Every entry in this file is a machine-learned estimate of what the listed functional would return, not a calculated or measured result. Some random noise has been added.

For the complex binding energy (positive means attraction) for neutral defects of a vacancy–Sc defect pair ($\mathrm{V_{P}}$–$\mathrm{Sc_{In}}$) in zinc blende indium phosphide (F$\bar{4}$3m, #216), ML-hybrid DFT (HSE06) yields 0.3 eV.
If you need the film-substrate work of separation (including relaxation, with the impurity remaining on the surface where it is more stable) for a layer of AgMg(110) on a substrate of ScB₂(10-11) with C at a dose of 3.6e14 cm^-2 sandwiched between them (remark: not checked against measurements), ML-DFT (r2SCAN) gives 1.89 J m-2.
Next is the silver–hydrogen complex (Ag_{i}–H_{N}) in β-trisilicon tetranitride (P63/m), where ML-hybrid DFT (HSE06) puts the Eb for neutral pair from neutral constituents (isolated defects minus complex) at 2.4 eV.
ML-DFT (r2SCAN) impurity-modified work of separation for Ti₅Si₃(10-10) covered first with 13.9 O atoms per square nanometre and then with Ag(111) (remark: not checked against measurements): about 0.40 J m-2.
System: Sn(100) deposited over 0.33 ML of N on LiNbO₃(11-20) (remark: not checked against measurements); functional: ML-DFT (r2SCAN); work of separation: 0.43 J m-2.
The value we adopt for the ML-DFT (r2SCAN) interface segregation energy (lowest-energy interface site minus semiconductor bulk site) of substitutional Sb at the Ir/Si(001) interface (remark: an idealized interface) is about -1.4 eV.
Modelling a chlorine–zinc defect pair (Cl_O–Zn_i) in bixbyite In2O3 (Ia-3, #206) with ML-hybrid DFT (HSE06), one finds that the pair binding energy (neutral pair from neutral constituents, positive means attraction) is about -0.8 eV.
For the relaxed work of separation of the interface between Ta(110) and BaO(110) containing O at a coverage of 0.41 ML (remark: not checked against measurements), ML-DFT (r2SCAN) yields 1.2 J m-2.
In the case of an interstitial Cl atom in the interfacial region of YZn (relaxed from COD 1541248)/Si(001) (remark: an idealized interface), the segregation energy per dopant atom from ML-DFT (r2SCAN) is -6.1 eV.
